Estimated by a model fitted to DFT

| Compound | Method | Remark | Result |
|---|---|---|---|
| cubic TiC (100)/fcc Pb (111) junction | surrogate r²SCAN+rVV10 | - | work of interfacial separation 1.28 J m-2 |
| AgMg (110)–WO₃ (1̄01) interface | surrogate r²SCAN+rVV10 | this method failed a lab check: a work of adhesion's change between two substrates | work of separation (WoS) 1.28 J m-2 |
| Ti(0001) on B-ended MoB2(0001) (rhombohedral MoB2 structure) | surrogate r²SCAN+rVV10 | this method has passed no lab check, and failed one on pairs that react | work of separation (WoS) 7.57 J m-2 |
| bcc W (111)/fcc Pd (110) junction | surrogate r²SCAN+rVV10 | - | work of interfacial separation 5.59 J m-2 |
| WC-type ZrTe (101̄0)/anti-ThCr2Si2-type La₂BiO₂ (103) junction | surrogate r²SCAN+rVV10 | - | work of interfacial separation 0.71 J m-2 |
| cubic HoTl (110)/δ-NbN (100) junction | surrogate r²SCAN+rVV10 | - | work of interfacial separation 2.01 J m-2 |
| cubic HoTe (100)/cubic VN (100) junction | surrogate r²SCAN+rVV10 | - | work of interfacial separation 1.18 J m-2 |
| P6422 TaSi2(10-10) on R-3m KLaTe2(10-14) | surrogate r²SCAN+rVV10 | this method failed a lab check: work of separation | work of interfacial separation 1.17 J m-2 |
| tetragonal Mo₂B (101)/cubic BaS (100) junction | surrogate r²SCAN+rVV10 | this method failed a lab check: work of separation | work of interfacial separation 1.32 J m-2 |
| marcasite-type NiSb₂ (010)/orthorhombic Ru₂Si (010) junction | surrogate r²SCAN+rVV10 | - | work of interfacial separation 2.21 J m-2 |
| Cmcm ScGe2(010) on P63/mmc Nb2AlC(0001) | surrogate r²SCAN+rVV10 | - | work of interfacial separation 4.6 J m-2 |
| Mg(0001) on AlPO4(10−12) (berlinite structure) | surrogate r²SCAN+rVV10 | this method failed a lab check: a work of adhesion's change between two substrates | work of separation (WoS) 0.69 J m-2 |
| CaCu5-type ThIr₅ (0001)/α-V₃S (101) junction | surrogate r²SCAN+rVV10 | - | work of interfacial separation 5.11 J m-2 |
| R-3m B13C2(0001) on R-3m Sr3P2O8(0001) | surrogate r²SCAN+rVV10 | this method failed a lab check: work of separation | work of interfacial separation 1.13 J m-2 |
| Fm-3m Pt(100) on P63/mmc Cd(10-11) | surrogate r²SCAN+rVV10 | - | work of interfacial separation 3.81 J m-2 |
| cubic LaPd₃ (100)/hexagonal PtSn (101̄0) junction | surrogate r²SCAN+rVV10 | - | work of interfacial separation 2.82 J m-2 |
| P4/nmm LaOBr(001) on P63/mmc MoSe2(0001) | surrogate r²SCAN+rVV10 | - | work of interfacial separation 0.22 J m-2 |
| cubic TmAu (110)/cubic CoGa (111) junction | surrogate r²SCAN+rVV10 | - | work of interfacial separation 3.33 J m-2 |
| P63/mmc Re(0001) on F-43m GaAs(111)B | surrogate r²SCAN+rVV10 | this method failed a lab check: work of separation | work of interfacial separation 2.71 J m-2 |
| cubic PbSe (100)/tetragonal Cu₂CdSiTe₄ (001) junction | surrogate r²SCAN+rVV10 | - | work of interfacial separation 0.51 J m-2 |
| I-43d Cu15Si4(110) on Fm-3m Th(110) | surrogate r²SCAN+rVV10 | - | work of interfacial separation 3.34 J m-2 |
| Fd-3m Si(110) on P4/nmm WO3(001) | surrogate r²SCAN+rVV10 | - | work of interfacial separation 1.55 J m-2 |
| Pm-3m NdB6(111) on R32 Ni3Se2(11-20) | surrogate r²SCAN+rVV10 | - | work of interfacial separation 2.43 J m-2 |
| orthorhombic FeAl₃Si₂ (100)/orthorhombic RuAs₂ (101) junction | surrogate r²SCAN+rVV10 | this method failed a lab check: work of separation | work of interfacial separation 2.36 J m-2 |